Calculated results with some random noise added

Within approximate HSE06, Sc on Al's site next to Y on Al's site in wurtzite AlN (space group P63mc) is found to have a reaction energy gain for Sc_Al(0) + Y_Al(0) + e⁻ → Sc_Al–Y_Al(-1) of 0.03 eV.
A single Hf atom replacing Zr and interstitial H on neighbouring sites in m-ZrO2 was studied in approximate HSE06, where its energy released by the reaction Hf_Zr(0) + H_i(+1) → Hf_Zr–H_i(+1) equals 0.38 eV.
A nearest-neighbor pair of a fluorine interstitial and interstitial fluorine in bixbyite In2O3 (space group Ia-3) was studied in approximate HSE06 (remark: F_i–F_i can rearrange into a lower defect; F_i can rearrange into a lower defect), where its energy released by the reaction F_i(-1) + F_i(-1) → F_i–F_i(-2) equals -0.32 eV.
Within approximate HSE06, substitutional O on the N sublattice next to the Ga vacancy in wurtzite GaN is found to have a binding energy (positive if they attract) (O_N(+1) + v_Ga(0) → O_N–v_Ga(+1)) of 1.49 eV.
A vacant Al site beside F on the O site in α-Al2O3 was studied in approximate HSE06 (remark: the host may rearrange around F_O–v_Al(+1); v_Al can rearrange into a lower defect), where its association energy for F_O(+1) + v_Al(0) → F_O–v_Al(+1) equals 1.52 eV.
Within approximate HSE06, Al in place of one Si atom next to a Co atom at an interstitial site in diamond cubic Si (space group Fd-3m) is found to have an energy lowering upon pairing, Al_Si(-1) + Co_i(+1) → Al_Si–Co_i(0) of 0.63 eV.
A vacant Si site paired with a single Sn atom replacing Si at nearest-neighbour distance in α-quartz SiO2 was studied in approximate HSE06 (remark: Sn_Si–v_Si(-4) may not be converged; Sn_Si–v_Si can rearrange into a lower defect; v_Si(-4) may not be converged), where its binding energy when E_F lies at the conduction band's bottom equals 0.66 eV.
Arsenic at a silicon site next to a vacant silicon site in 4H-SiC was studied in approximate HSE06 (remark: As_Si–v_Si(+1) can rearrange into a lower defect; As_Si–v_Si can rearrange into a lower defect; v_Si can rearrange into a lower defect), where its binding energy for As_Si(+1) + v_Si(0) → As_Si–v_Si(+1) equals -0.16 eV.
A complex of N at an O site and Ta at a Hf site in monoclinic HfO2 was studied in approximate HSE06, where its binding energy (positive if they attract) (N_O(-1) + Ta_Hf(+1) → N_O–Ta_Hf(0)) equals 0.76 eV.
Within approximate HSE06, a complex of Al substituting for Hf and Mg at a Hf site in Hf0.5Zr0.5O2 in hafnia's polar orthorhombic form, with Hf and Zr in alternate (001) planes (remark: the host may rearrange around Al_Hf–Mg_Hf(0); the host may rearrange around Mg_Hf(0)) is found to have a binding energy, neutral complex from neutral partners of 1.17 eV.